Surrogate-model predictions

Task: estimate the surrogate hybrid DFT (HSE06) result for the Hf_Ga-W_Ga complex in β-Ga₂O₃.
Answer: binding energy (energy cost of separating the pair) for (Hf_Ga–W_Ga)•• formed from Hf_Ga• + W_Ga• -0.31 eV

Q: What does ML-hybrid DFT (HSE06) give for Ag on Mg's site next to Nb on Mg's site in MgO (Fm-3m)?
A: The binding energy (energy cost of separating the pair) for EF at the CBM is 0.22 eV.

Q: What does ML-predicted DFT (r2SCAN) give for V_Rh-mediated Ga_Rh diffusion in Rh (Fm-3m, no. 225) (fcc)?
A: The migration barrier is 1.71 eV.

Task: estimate the ML-estimated hybrid DFT (HSE06) result for the Ag_Al-Ag_Al complex in alpha-Al₂O₃ (R-3c, no. 167) (remark: shallow levels aren't counted).
Answer: (+/0) CTL above the VBM 0.45 eV

Task: estimate the estimated hybrid DFT (HSE06) result for the Si_C-Crᵢ complex in C (Fd-3m, no. 227).
Answer: binding energy (energy cost of separating the pair) for (Si_C–Crᵢ)′ formed from Si_C× + Crᵢ′ 0.93 eV

Task: estimate the surrogate hybrid DFT (HSE06) result for the I_O-Re_Hf complex in m-HfO₂ (remark: shallow levels aren't counted).
Answer: (3+/2+) CTL above the VBM 2.21 eV

Q: What does ML-predicted hybrid DFT (HSE06) give for Ag on Si's site next to interstitial Mn in diamond cubic Si (Fd-3m) (remark: shallow levels aren't counted)?
A: The donor ionization energy (+/0) is 0.81 eV.

Q: What does ML-estimated hybrid DFT (HSE06) give for the Ag_Ga-Zn_Ga complex in cubic GaAs (remark: shallow levels aren't counted)?
A: The (−/2−) CTL above the VBM is 0.45 eV.

Q: What does ML-hybrid DFT (HSE06) give for the Ga_Zr-Sn_Si complex in zircon-type ZrSiO₄ (remark: shallow levels aren't counted)?
A: The (−/3−) CTL above the VBM is 5.97 eV.

Task: estimate the estimated hybrid DFT (HSE06) result for F on N's site next to Sr on Ga's site in wurtzite GaN (P63mc).
Answer: binding energy (energy cost of separating the pair) for (F_N–Sr_Ga)′ formed from F_N× + Sr_Ga′ 1.27 eV

Q: What does surrogate DFT (r2SCAN) give for Pd hopping between interstitial positions in ZrO₂ (P2₁/c, no. 14) (monoclinic, q=+1)?
A: The migration barrier is 2.77 eV.

Task: estimate the surrogate hybrid DFT (HSE06) result for the Al_Si-Fe_Si complex in quartz (SiO₂) (P3₂21, no. 154) (remark: shallow levels aren't counted).
Answer: (+/0) CTL above the VBM 0.51 eV